Neural-network predictions (not first-principles results).

With ML-r²SCAN with HSE06 band edges, we obtain for Os on Sb's site in NaSb(PO4)2 in P-3 (in the growth that favours it most) (remark: further charges may be stable) a formation energy with Fermi level in mid gap of 0.7 eV.

With ML-r²SCAN+rVV10 with HSE06 band edges, we obtain for the β-W(110)/tetragonal Zr3GeO8(103) interface, lattice match 2 (remark: this method failed a lab check) an electron barrier of 1.7 eV.